Surrogate-model predictions

We ran ML-HSE06 on the (Be_i–Ge_C) defect complex in cubic diamond (C) (remark: shallow levels aren't counted) and found that its (+/0) CTL above the VBM is 3.26 eV.
We ran ML-predicted HSE06 on the (Nb_Si–La_Hf) defect complex in HfO4Si (I41/amd) (remark: shallow levels aren't counted) and found that its (+/0) CTL above the VBM is 0.22 eV.
When the (Ti_Hf–In_Zr) defect complex in ordered Hf0.5Zr0.5O2 (Pc) (ordered alloy structure) is calculated with ML-estimated HSE06 (remark: shallow levels aren't counted), the (+/0) CTL above the VBM is 0.63 eV.
We ran surrogate HSE06 on the (H_i–Zn_Si) defect complex in β-N4Si3 (remark: shallow levels aren't counted) and found that its acceptor ionization energy (0/-) is 0.68 eV.
When Hf on Ga's site next to Te on O's site in β-Ga2O3 (C2/m) is calculated with ML-estimated HSE06 (remark: shallow levels aren't counted), the (3+/+) CTL above the VBM is 1.31 eV.
We ran surrogate HSE06 on the (Li_i–B_La) defect complex in A-La2O3 (remark: shallow levels aren't counted) and found that its (-/2-) CTL above the VBM is 4.87 eV.
When the (W_Ga–As_Ga) defect complex in zinc-blende GaSb is calculated with surrogate HSE06 (remark: shallow levels aren't counted), the acceptor ionization energy (0/-) is 0.74 eV.
We ran ML-estimated HSE06 on the (Na_Y–Cd_Y) defect complex in cubic O3Y2 (Ia-3) (remark: shallow levels aren't counted) and found that its acceptor ionization energy (0/-) is 1.02 eV.
When the (Sn_Mo–O_S) defect complex in 2H-MoS2 (P63/mmc) is calculated with ML-HSE06 (remark: shallow levels aren't counted), the acceptor ionization energy (0/-) is 0.2 eV.
We ran ML-HSE06 on the (S_O–Ga_Ti) defect complex in anatase O2Ti (remark: shallow levels aren't counted) and found that its (+/-) CTL above the VBM is 2.34 eV.
We ran ML-estimated HSE06 on N on O's site next to a vacancy of Hf in monoclinic HfO2 (P21/c) (remark: shallow levels aren't counted) and found that its (+/2-) CTL above the VBM is 2.68 eV.
When the (La_Zr–Be_Zr) defect complex in monoclinic O2Zr is calculated with ML-HSE06 (remark: shallow levels aren't counted), the (-/3-) CTL above the VBM is 2.02 eV.
We ran estimated HSE06 on Sn on Ge's site next to interstitial C in diamond-cubic Ge (Fd-3m) (remark: shallow levels aren't counted) and found that its acceptor ionization energy (0/-) is 0.72 eV.
When the (V_O–Ca_Zn) defect complex in wurtzite OZn is calculated with ML-estimated HSE06 (remark: shallow levels aren't counted), the (2+/0) CTL above the VBM is 1.72 eV.
When the (Ni_i–Na_Al) defect complex in w-AlN is calculated with ML-predicted HSE06 (remark: shallow levels aren't counted), the (2+/+) CTL above the VBM is 0.17 eV.
We ran estimated HSE06 on the (Ti_Sn–Mo_Sn) defect complex in tetragonal rutile O2Sn (remark: shallow levels aren't counted) and found that its (+/0) CTL above the VBM is 2.73 eV.
When Ag on Si's site next to Sb on Si's site in diamond cubic Si (Fd-3m) is calculated with ML-estimated HSE06 (remark: shallow levels aren't counted), the acceptor ionization energy (0/-) is 0.79 eV.
When the (S_P–Hf_In) defect complex in cubic InP (F-43m) is calculated with ML-predicted HSE06 (remark: shallow levels aren't counted), the (+/0) CTL above the VBM is 1.3 eV.
When the (O_N–Hf_Ga) defect complex in wurtzite GaN (P63mc) is calculated with ML-estimated HSE06 (remark: shallow levels aren't counted), the (2+/0) CTL above the VBM is 3.06 eV.
We ran surrogate HSE06 on Cu on Ge's site next to interstitial Cr in zinc-blende SiGe (F-43m) (an ordered alloy) (remark: shallow levels aren't counted) and found that its acceptor ionization energy (0/-) is 0.48 eV.
When the (H_i–Na_Si) defect complex in low quartz (O2Si) is calculated with ML-HSE06 (remark: shallow levels aren't counted), the (-/2-) CTL above the VBM is 3.63 eV.
When interstitial F next to interstitial Mn in BN (F-43m) is calculated with surrogate HSE06 (remark: shallow levels aren't counted), the (2+/+) CTL above the VBM is 1.25 eV.
When the (V_S–F_S) defect complex in 2H-S2W (P63/mmc) is calculated with ML-estimated HSE06 (remark: shallow levels aren't counted), the (+/0) CTL above the VBM is 0.5 eV.
When the (V_Ga–As_Ga) defect complex in zinc-blende AsGa is calculated with ML-estimated HSE06 (remark: shallow levels aren't counted), the acceptor ionization energy (0/-) is 0.38 eV.